Estimates from a network trained on simulations

We ran ML-r²SCAN+rVV10 with HSE06 band edges on the point defect P$_{\mathrm{Se}}$ in monoclinic CdCu$_2$GeTeSe$_3$ (No. 8) (in the growth that favours it most) (remark: further charges may be stable) and found that its defect formation energy E^f for a mid-gap Fermi level is 0.84 eV.